The numbers that follow are not calculations or measurements: all are machine-learned estimates of what the specified method would give. Some random noise has been added.

Within ML-HSE06, the pair binding strength (energy by which the neutral pair lies below its separate neutral constituents) for substitutional Ni on the B site in the first coordination shell of substitutional Be on the B site in BN (F-43m) comes to 1.30 eV.
For the pairwise binding energy for a complex of the Au_i defect and substitutional O on the As site at nearest-neighbour separation in AlAs (F-43m) (remark: all defects neutral), the ML-HSE06 value is 2.1 eV.
In the ML-HSE06 description of a defect pair in rutile SnO2 with F at an interstitial site next to Pt at an interstitial site, the defect binding energy (pair and separate parts all uncharged, positive means bound) is 3.1 eV.
For the nearest-neighbour configuration of one Al atom in place of a host Zn atom and a single Zr interstitial in ZnTe (F-43m), ML-HSE06 gives the defect-pair binding energy (all species neutral, positive for attraction) as about 0.3 eV.
The ML-HSE06 result for the neutral-pair binding energy (positive when the pair is more stable than its separate neutral parts) of an adsorbed Pd atom and Cl occupying one Se site on neighbouring sites in monolayer MoSe2 is about 0.5 eV.
Estimated neutral-state binding energy for one Ta atom in place of a host Ge atom and Pd substituting for Ge in adjacent positions in the quartz-type GeO2 lattice (ML-HSE06): 3.88 eV.
